Predictions of a model fitted to DFT for real and hypothetical materials.

crystal  symmetry  case  method  remark  result
Sr2CoTeO6  P-1  -  ML-r2SCAN+U  -  hole mass 3.22 m_e
ordered Ge0.5Si0.5Te2  P21  -  ML-r2SCAN  -  electronic permittivity by r2SCAN 9.5
R-3m NaHoS2(0001)/R-3m RbTmS2(0001) stack  -  -  ML-r2SCAN+rVV10 with HSE06 band edges  4f levels left out  valence offset (film less substrate) 0.02 eV
crystalline Ir3WN4/a-ZrO2 interface  -  -  ML-r2SCAN  a learned potential made the glass; this method failed a lab check  effective work function 4.54 eV
ordered Ta1.5Nb1.5Te2  P2221  -  ML-r2SCAN+rVV10  -  formation energy -0.35 eV per atom
P-31m Ta2N(10-10)/Pnma Ca2Si(011) contact, fit 2  -  -  ML-r2SCAN+rVV10 with HSE06 band edges  this method failed a lab check  electron barrier 0.44 eV
non-crystalline Ag0.35Sb0.34Mg0.18Se0.13  -  -  ML-r2SCAN+rVV10  a learned potential made the glass  density 6.59 g/cm³
Ga21Si2As21  P1  -  ML-HSE06  -  formation energy -0.38 eV per atom
Ag3Sn(SeH)S3·H2Se  P-1  Va_Ag  ML-r2SCAN with HSE06 band edges  further charges may be stable  transition level above valence band (0/-1) 0.28 eV
silver indium tin selenide Ag2InSnSe4  Pmn21  -  ML-HSE06  -  predicted band gap 0.00 eV
Ra4Ga4CuTeO14  P-6c2  -  ML-r2SCAN  -  electronic permittivity by r2SCAN 3.91
AlxGa1−xP (x = 0.625)/In0.375Al0.625As0.875Sb0.125 heterostructure grown on InP(001)  -  -  ML-HSE06 with spin–orbit coupling  this method failed a lab check  hole barrier from the first layer into the second -0.26 eV
Na solute in Ta at 650 K  -  -  ML-r2SCAN  -  free energy of segregation to grain boundaries -1.01 eV
gallium nickel iridium oxide Ga2NiIrO6  P21/c  -  ML-r2SCAN+U  -  mean electron effective mass 7.1 electron masses
FeTi4(AsO4)6  F-43m  -  ML-HSE06  -  predicted band gap 3.14 eV
Rb2Ag2NiCl6  P-1  -  ML-r2SCAN+U+rVV10  -  predicted band gap 2.41 eV